# Predictions of a model fitted to DFT

We ran ML-r²SCAN+rVV10 with HSE06 band edges on the NiTe2–1L-PtS2 interface (remark: this method failed a lab check) and found that its electron Schottky barrier is 0.68 eV.
When the VTe2–1L-arsenene interface is calculated with ML-r²SCAN+rVV10 with HSE06 band edges (remark: this method failed a lab check), the electron Schottky barrier is 1.19 eV.
When monolayer MoS2 on Rh(111) is calculated with ML-r²SCAN+rVV10 with HSE06 band edges (remark: this method failed a lab check), the electron Schottky barrier is 0.86 eV.
When the PdBi2–1L-SnSe2 interface is calculated with ML-r²SCAN+rVV10 with HSE06 band edges (remark: this method failed a lab check), the electron Schottky barrier is 0.08 eV.
We ran ML-r²SCAN+rVV10 with HSE06 band edges on the Ti(11-20)–1L-α-In2Se3 (octahedral In down) interface (remark: this method failed a lab check) and found that its electron Schottky barrier is 0.04 eV.
We ran ML-r²SCAN+rVV10 with HSE06 band edges on the Ti2CCl2–1L-SnS2 interface (remark: this method failed a lab check) and found that its electron Schottky barrier is 0.25 eV.
When the Ti2CCl2–1L-MoSe2 interface is calculated with ML-r²SCAN+rVV10 with HSE06 band edges (remark: this method failed a lab check), the electron Schottky barrier is 0.92 eV.
When the TiN(100)–1L-phosphorene interface is calculated with ML-r²SCAN+rVV10 with HSE06 band edges (remark: this method failed a lab check), the electron Schottky barrier is 0.11 eV.